Surrogate-model predictions

{"compound": "PtS (110) deposited on Ca2ZnN2 (110)", "method": "ML-r2SCAN+rVV10", "work of separation W_sep [J m-2]": 1.16}
{"compound": "TiB (001) deposited on LaSeF (10-10)", "method": "ML-r2SCAN+rVV10", "remark": "this method failed a lab check: work of separation", "work of separation W_sep [J m-2]": 1.62}